Rough figures, taken from calculations and perturbed at random.

Note on a substitutional lutetium impurity at the hafnium site next to a substitutional indium impurity at the hafnium site (Lu_{Hf}–In_{Hf}) in monoclinic HfO₂ (P2₁/c, #14): pairing energy (positive if bound) for Fermi energy at the conduction band edge with approximate HSE06 is -0.26 eV.
Note on a substitutional sodium impurity at the magnesium site next to a substitutional boron impurity at the magnesium site (Na_{Mg}–B_{Mg}) in periclase (MgO): pairing energy (positive if bound) for B_{Mg}⁰ + Na_{Mg}¹⁻ ⇌ (B_{Mg}–Na_{Mg})¹⁻ with approximate PBE0 is about 0.07 eV.
The approximate PBE0 prediction for the pairing energy (positive if bound) for C_{O}⁶⁺ + Nb_{Zr}¹⁺ ⇌ (C_{O}–Nb_{Zr})⁷⁺ of a substitutional niobium impurity at the zirconium site next to a substitutional carbon impurity at the oxygen site (Nb_{Zr}–C_{O}) in monoclinic ZrO₂ (remark: C_O–Nb_Zr(+7) may not be converged; C_O(+6) may not be converged) is -1.28 eV.
The approximate HSE06 pairing energy (positive if bound) for Fermi energy at the valence band edge for substitutional germanium next to substitutional beryllium (Ge_{C}–Be_{C}) in diamond (C) is about 3.31 eV.
This section concerns a boron vacancy defect next to arsenic on the boron site (Vac_{B}–As_{B}) in cubic BAs (F4̄3m, #216), whose pairing energy (positive if bound) for Fermi energy at mid-gap in approximate HSE06 is 2.1 eV.
Going by approximate r²SCAN, the pairing energy (positive if bound) for F_{N}⁰ + Ge_{Ga}¹⁺ ⇌ (F_{N}–Ge_{Ga})¹⁺ for a substitutional germanium impurity at the gallium site next to a substitutional fluorine impurity at the nitrogen site (Ge_{Ga}–F_{N}) in hexagonal GaN should be 1.18 eV.
This section concerns a nitrogen vacancy defect next to a substitutional fluorine impurity at the oxygen site (Vac_{N}–F_{O}) in Si₂N₂O (Cmc2₁, #36) (remark: F_O–v_N can rearrange into a lower defect; v_N can rearrange into a lower defect), whose pairing energy (positive if bound) for F_{O}¹⁻ + Vac_{N}¹⁻ ⇌ (F_{O}–Vac_{N})²⁻ in approximate HSE06 is 0.26 eV.
Using approximate HSE06, we find that the pairing energy (positive if bound) for C_{Ga}²⁺ + C_{N}¹⁺ ⇌ (C_{Ga}–C_{N})³⁺ for a substitutional carbon impurity at the nitrogen site next to a substitutional carbon impurity at the gallium site (C_{N}–C_{Ga}) in wurtzite GaN (remark: the host may rearrange around C_Ga–C_N(+3)) is 2.76 eV.
Approximate r²SCAN | Zn on Ga's site next to a vacancy of O in InGaZnO4 (P2/m, an ordered alloy) | pairing energy (positive if bound) for Zn_{Ga}¹⁻ + Vac_{O}⁰ ⇌ (Zn_{Ga}–Vac_{O})¹⁻ | 0.22 eV
When a substitutional zinc impurity at the aluminum site next to a substitutional calcium impurity at the aluminum site (Zn_{Al}–Ca_{Al}) in w-AlN is treated with approximate HSE06, the pairing energy (positive if bound) for Fermi energy at the valence band edge is about 0.6 eV.
If you need the pairing energy (positive if bound) for Sc_{Zr}⁰ + Fᵢ⁰ ⇌ (Sc_{Zr}–Fᵢ)⁰ for a fluorine interstitial next to a substitutional scandium impurity at the zirconium site (Fᵢ–Sc_{Zr}) in monoclinic ZrO₂ (P2₁/c, #14) (remark: Sc_Zr–F_i(0) can rearrange into a lower defect; the host may rearrange around Sc_Zr–F_i(0); Sc_Zr–F_i can rearrange into a lower defect; the host may rearrange around F_i(0); F_i can rearrange into a lower defect), approximate HSE06 gives about 0.8 eV.
The approximate PBE0 prediction for the pairing energy (positive if bound) for Al_{Ge}¹⁻ + As_{Ge}¹⁺ ⇌ (Al_{Ge}–As_{Ge})⁰ of a substitutional arsenic impurity at the germanium site next to a substitutional aluminum impurity at the germanium site (As_{Ge}–Al_{Ge}) in rutile GeO₂ (P4₂/mnm, #136) is 0.3 eV.
This section concerns a substitutional carbon impurity at the silicon site next to a substitutional carbon impurity at the silicon site (C_{Si}–C_{Si}) in beta-Si₃N₄, whose pairing energy (positive if bound) for C_{Si}⁰ + C_{Si}¹⁺ ⇌ (C_{Si}–C_{Si})¹⁺ in approximate HSE06 is 0.80 eV.
